# Surrogate-model predictions for known or invented materials

Calculations on tetragonal BaHgTe2 in I-42d, tetragonal with ML-r2SCAN yield a CBM effective mass of 0.20 mₑ.

With ML-r²SCAN+rVV10, we obtain for monoclinic GeRbS3Y in P21/m, monoclinic a CBM effective mass of 0.5 mₑ.

Calculations on tetragonal ClI5PaRb2 in I4mm, tetragonal with ML-r²SCAN+rVV10 yield a CBM effective mass of 12 mₑ.

With ML-r²SCAN+U, we obtain for Mn3V4S2O12 in I41/a a CBM effective mass of 7 mₑ.

Calculations on orthorhombic H2O4Ru in Pnma, orthorhombic with ML-r2SCAN yield a CBM effective mass of 2.4 mₑ.

Calculations on Sm2O2S in I4/mmm with ML-r2SCAN yield a CBM effective mass of 0.9 mₑ.

With ML-r²SCAN+U, we obtain for tetragonal Ba2F6Mn in I4/mmm, tetragonal a CBM effective mass of 0.6 mₑ.

Calculations on monoclinic C7H6CuIN4 in C2, monoclinic with ML-r²SCAN+rVV10 yield a CBM effective mass of 6 mₑ.

Calculations on MgFeV5O12 in P1 with ML-r²SCAN+U yield a CBM effective mass of 8 mₑ.

Calculations on Zn3O4 in Pbcm with ML-r²SCAN+U yield a CBM effective mass of 0.4 mₑ.

Calculations on trigonal Cl6MgMnPb in P-31c, trigonal with ML-r²SCAN+U+rVV10 yield a CBM effective mass of 1.5 mₑ.

With ML-r2SCAN, we obtain for orthorhombic Cs3LiO7P2 in C2221, orthorhombic a CBM effective mass of 0.5 mₑ.

With ML-r2SCAN, we obtain for rhombohedral BaF10IrTl in R-3, rhombohedral a CBM effective mass of 21 mₑ.

Calculations on monoclinic Al3Dy2Li3MgS10 in P21/m, monoclinic with ML-r2SCAN yield a CBM effective mass of 0.7 mₑ.

Calculations on monoclinic Cu2O3Zn in Cc, monoclinic with ML-r2SCAN yield a CBM effective mass of 2.5 mₑ.

Calculations on Sr12Ca3MgO32 in P-4m2 with ML-r2SCAN yield a CBM effective mass of 1.0 mₑ.

Calculations on monoclinic Cu2K2O6W in C2/m, monoclinic with ML-r2SCAN yield a CBM effective mass of 6 mₑ.

Calculations on Cs2HfTe3 in Cmcm with ML-r²SCAN+rVV10 yield a CBM effective mass of 0.6 mₑ.

Calculations on Ca(PF6)2 in P422 with ML-r²SCAN+rVV10 yield a CBM effective mass of 0.7 mₑ.

Calculations on triclinic GeSe3 in P1, triclinic with ML-r²SCAN+rVV10 yield a CBM effective mass of 0.7 mₑ.

With ML-r²SCAN+U, we obtain for monoclinic F12Mn2Ni2PbZn in P2/m, monoclinic a CBM effective mass of 1.7 mₑ.

Calculations on tetragonal As4CuGaSi2 in I-42m, tetragonal with ML-r2SCAN yield a CBM effective mass of 0.21 mₑ.

Calculations on monoclinic MgNd2O6Si in P21/c, monoclinic with ML-r2SCAN yield a CBM effective mass of 1.3 mₑ.

With ML-r2SCAN, we obtain for tetragonal Al2CS in I-42d, tetragonal a CBM effective mass of 0.3 mₑ.